Values estimated by a neural network for possibly hypothetical materials.

We ran ML-r2SCAN+U on Cu1 O8 Ti3 (No. 36) and found that its m_h* is 3.8 m₀.